Rough figures, taken from calculations and perturbed at random.

System: Au hopping between interstitial positions in Sc2O3 (Ia-3, bixbyite, singly positive); functional: approximate r²SCAN; 3D migration energy barrier Em: 1.23 eV.
The approximate HSE result for the binding energy ((Mg_In–N_P)⁻ from Mg_In⁻ + N_P⁰, isolated defects minus complex) of the Mg-N pair (Mg_In–N_P) in zinc-blende InP (F-43m) is about 0.3 eV.
The approximate r²SCAN functional places the segregation energy from bulk GaAs for C in place of As at the interface of Al0.25Ga0.75As on GaAs(001) (0.78×10¹⁴ per cm²) at -0.1 eV.
Applied to the Mg-S pair (Mg_Si–S_C) in 4H-SiC, approximate r²SCAN gives the ΔE relative to the closest pair (lowest found, q = 0, d = 3.15 Å) as about 0.69 eV.
The 3D migration energy barrier Em that approximate HSE assigns to Au migration by the interstitial mechanism in MgO (Fm-3m, rock-salt, charge -1) is 0.51 eV.
Within the approximate r2SCAN (Ansatz, on VASP's structure) approximation, the segregation energy relative to the bulk for substitutional C on Si site 1 (2 Ge and 2 Si neighbors) in layer 2 of the a-Ti0.50(Si,Ge)0.50/Si0.5Ge0.5 interface (sample 17) takes the value about -0.25 eV.
Within approximate r2SCAN+rVV10, the interfacial cleavage energy for Ir(111) on YAlO3(100) (orthorhombic perovskite structure) (remark: this method failed a lab check: a work of adhesion's change between two substrates) comes to 1.62 J/m².
The approximate HSE value of the binding energy (EF at midgap, isolated defects minus complex) for the Be-Si pair (Be_B–Si_B) in c-BN is about 0.7 eV.
Going by approximate r²SCAN, the barrier height for electrons going from Si0.75Ge0.25 to Si for the interface of Si on Si0.75Ge0.25(001) (remark: the alloy is an ordered stand-in) should be 0.0 eV.
Modelling diffusion of S-site Se via S vacancies in WS2 (P63/mmc, bulk 2H, net charge 0) (remark: At the highest saddle the closed shell isn't the lowest electronic state; If the spin changes on the way, to 2 unpaired electrons, the barrier in r2SCAN could be as low as 3.18 eV; If the spin changes on the way, to 2 unpaired electrons, the barrier in HSE06 could be as low as 3.23 eV) with approximate r²SCAN, one finds that the upper limit on E_mig for 3D diffusion is about 5.3 eV.
Evaluating the segregation energy from bulk Si for indium occupying Ge or Si lattice sites at the interface of Si0.5Ge0.5 on (111)-oriented silicon (incorporated dose: 1.95x10^14 at/cm2) (remark: the alloy is an ordered stand-in) with approximate r²SCAN gives about -0.3 eV.
Next is diffusion of N-site S via N vacancies in Si2N2O (Cmc21, orthorhombic, doubly positive) (remark: At the highest saddle the closed shell isn't the lowest electronic state), where approximate HSE puts the migration barrier Em in the [0 0 1] direction at about 4.92 eV.
Going by approximate r²SCAN, the GB segregation energy at the energetically preferred site for the Ir host with C solute at T = 900 K should be about -1.7 eV.
Question: For the Sn-vacancy pair (Sn_Hf–V_O) in m-HfO2, what is the binding energy (neutral pair from neutral constituents, isolated defects minus complex) in approximate HSE? Answer: 1.87 eV.
System: cadmium occupying the gallium site at the boundary between the InAs layer and the underlying GaSb(001) (incorporated dose: 1.33x10^14 at/cm2); functional: approximate HSE; segregation energy from bulk GaSb: -0.04 eV.
Approximate r2SCAN+rVV10 with HSE06 band edges barrier height for holes going from WS2 to LaOCl for 1L-LaOCl/1L-WS2 (remark: this method failed a lab check: barrier for holes): about 2.14 eV.
The approximate HSE value of the binding energy (neutral pair from neutral constituents, isolated defects minus complex) for the P-vacancy pair (P_Si–V_Si) in alpha-quartz SiO2 (P3221) is about 4.9 eV.
